# ML estimates for materials that may not exist

ML-r2SCAN run on Nb2Sn [Fmmm, #69], (113)-oriented surface finished: hydrogen adsorption energy calculated with the r²SCAN functional = -1.19 eV
ML-r2SCAN run on AlCr3Te6 [P-31m, #162] finished: bulk elastic modulus = 50.8 GPa
ML-r²SCAN+U+rVV10 run on CrAsO4 [Cmcm, #63], (023)-oriented surface finished: surface energy σ = 1.28 J/m²
an ML model of the study of a defect (r²SCAN+rVV10, against HSE06's band edges, with one trapped carrier's self-interaction removed) run on CdBe4Te5 [I-4m2, #119], substitutional Nd impurity at the Cd site (Nd_{Cd}) (remark: further charges may be stable) finished: mid-gap defect formation energy in the most favourable chemical-potential limit = 2.48 eV
ML-HSE06 run on Na2Mn3I8 [R-3m, #166], (0001)-oriented surface, from the bulk band edges finished: ionisation energy = 6.13 eV
ML-r²SCAN+rVV10 run on monolayer Bi2Se3 on Al(111) finished: unrelaxed work of separation W_sep = 0.49 J/m²
an ML model of a learned potential run on amorphous Si9Ga7Se57Te27 finished: ρ = 4.47 g/cm3
ML-r²SCAN+rVV10 run on HfS2 monolayer/NbN(100) interface finished: unrelaxed work of separation W_sep = 1.54 J/m²